Within ML-r2SCAN, MgNiCu (Imma, No. 74) is found to have an interband imaginary permittivity ε″ at 3 eV of 10.4.

ErPt2Si2 (I4/mmm, No. 139) was studied in ML-r2SCAN, where its stiffness coefficient c44 equals 66.9 GPa.